## In0.1875Ga0.8125As0.6875Sb0.3125/InP on In0.9375Ga0.0625P(001)
ML-HSE06+SOC results
predicted first layer's gap: 0.60 eV

## InGaAs (87.5% In)–InAsP (62.5% P) heterointerface, pseudomorphic on In0.3125Al0.25Ga0.4375As(110)
ML-HSE06+SOC results
predicted first layer's gap: 0.389 eV

## InAlAs (75% In)–InAlAs (93.75% In) heterointerface, pseudomorphic on GaAs(001)
ML-HSE06+SOC results
predicted first layer's gap: 0.91 eV

## In0.3125Al0.3125Ga0.375As0.5Sb0.5–AlGaAs (50% Al) heterointerface, pseudomorphic on In0.5Ga0.5As(001)
ML-HSE06+SOC results
predicted first layer's gap: 0.92 eV